A fitted model's guesses for real and hypothetical materials (not first-principles results):

With ML-DFT (r2SCAN), we obtain for RhAsS in Pca21 a predicted band gap of 1.35 eV. With ML-DFT (r2SCAN), we obtain for orthorhombic CoFeZr₆ in Amm2, #38 a plasma frequency of 2.26 eV. With ML-DD-RSH-CAM, we obtain for V_O in tetragonal thallium(III) phosphate (TlPO₄) in I4₁/amd, #141 (remark: further charges may be stable) a transition level above valence band (0/-1) of 3.93 eV. Calculations on orthorhombic SiAsTe₂ (111) in Pmmm, #47 with ML-r2SCAN+rVV10 yield a work function of 4.49 eV. With ML-r2SCAN+rVV10, we obtain for monoclinic ordered GeSe₀.₈S₀.₂ in Cm, #8 a predicted band gap of 0.54 eV. Calculations on the orthorhombic Ru₂Si(001)/cubic NaF(100) interface with ML-r2SCAN+rVV10 with HSE06 band edges (remark: this method failed a lab check) yield an electron barrier of 3.61 eV. Calculations on LaWN3 in R3m with ML-DFT (r2SCAN) yield an electronic permittivity by r2SCAN of 11.6. Calculations on AlCl3 in C2/m with ML-hybrid DFT (HSE06) yield a predicted band gap of 6.55 eV.